Surrogate-model predictions

a film of PdGa (100) on Pd3B (110) was studied in ML-estimated r2SCAN+rVV10, where its work per unit area to separate the interface into two free surfaces equals 3 J m⁻².

a film of HfB12 (111) on ScB2 (0001) was studied in ML-estimated r2SCAN+rVV10, where its work per unit area to separate the interface into two free surfaces equals 7.3 J m⁻².

a film of Na (110) on InGaP2 (100) [zincblende (110)] was studied in ML-estimated r2SCAN+rVV10 (remark: this method failed a lab check: work of separation), where its work per unit area to separate the interface into two free surfaces equals 1.2 J m⁻².

Within ML-estimated r2SCAN+rVV10, a film of Pd2Si (0001) on VTc (111) is found to have a work per unit area to separate the interface into two free surfaces of 4 J m⁻².

Within ML-estimated r2SCAN+rVV10, a film of Ti2AlC (0001) on MnTe (0001) (remark: this method failed a lab check: work of separation) is found to have a work per unit area to separate the interface into two free surfaces of 2.3 J m⁻².

Within ML-estimated r2SCAN+rVV10, the interface between Ir (111) and MgF2 (110) (remark: this method failed a lab check: a work of adhesion's change between two substrates) is found to have a reversible work per unit area to separate the interface into two free surfaces of 0.6 J m⁻².

a film of Cu6Sn5 (001) on Nb2Se (001) was studied in ML-estimated r2SCAN+rVV10, where its work per unit area to separate the interface into two free surfaces equals 1.2 J m⁻².

a film of FePt (101) on WP2 (021) was studied in ML-estimated r2SCAN+rVV10, where its work per unit area to separate the interface into two free surfaces equals 2.4 J m⁻².